Machine-learning estimates, not calculations

## silicon, extra Ni atom between lattice sites paired with Li at an interstitial site at nearest-neighbour distance
surrogate HSE06 results
binding energy (positive if they attract) (between neutral defects): 0.08 eV

## zinc-blende GaP in F-43m, complex of a niobium atom occupying a gallium site and substitutional silicon on the gallium sublattice
ML-predicted HSE06 results
energy lowering upon pairing, Nb_Ga(+2) + Si_Ga(+1) → Nb_Ga–Si_Ga(+3): -0.66 eV

## GaSb in F-43m, cadmium hopping via vacancies, zinc-blende, on Ga's site, paired with a vacancy of Ga, charge +2
estimated HSE06 results
migration barrier: 1.68 eV

## Si2N2O in Cmc21, gallium atom occupying a nitrogen site paired with nitrogen substituting for oxygen
ML-HSE06 results
remark: shallow levels aren't counted
transition level above valence band (-1/-2): 4.98 eV

## wurtzite GaN in P63mc, complex of K at a Ga site and Li at a Ga site
surrogate HSE06 results
binding energy (positive if they attract) (K_Ga(-1) + Li_Ga(-2) → K_Ga–Li_Ga(-3)): 0.05 eV

## low quartz (SiO2), S on the O sublattice in the first coordination shell of Nb substituting for Si
ML-HSE06 results
remark: shallow levels aren't counted
thermodynamic +2/+1 level above the valence band: 0.59 eV

## β-Si3N4, Hf_Si-Be_i pair
ML-HSE06 results
binding energy (positive if they attract) (Fermi level at the conduction band's bottom): 0.5 eV

## β-Ga2O3 in C2/m, Zr_Ga-Ni_i complex
ML-HSE06 results
remark: shallow levels aren't counted
transition level above valence band (+2/+1): 2.78 eV

## wurtzite ZnO in P63mc, Sn replacing a Zn atom beside C on the Zn site
surrogate HSE06 results
remark: shallow levels aren't counted
E(+1/0) − E_VBM: 2.32 eV

## rhombohedral LaAlO3, Ag_Al-Zr_La pair
surrogate HSE06 results
binding energy (positive if they attract) (Ag_Al(0) + Zr_La(+1) → Ag_Al–Zr_La(+1)): 0.53 eV

## bulk 2H-WSe2, Ga_W-Zr_W complex
surrogate HSE06 results
remark: shallow levels aren't counted
-2/-3 thermodynamic level below the CBM: 0.38 eV

## bulk 2H-MoS2, nearest-neighbor pair of a Mo vacancy and substitutional Mn on the Mo sublattice
ML-HSE06 results
binding energy (positive if they attract) (Mn_Mo(0) + v_Mo(-1) → Mn_Mo–v_Mo(-1)): 0.84 eV